Machine-learning estimates, not calculations

surrogate r2SCAN+rVV10 gives a hexagonal Pt2Si3(10-10)/bcc Ta(100) junction a work of separation of 4.2 J/m².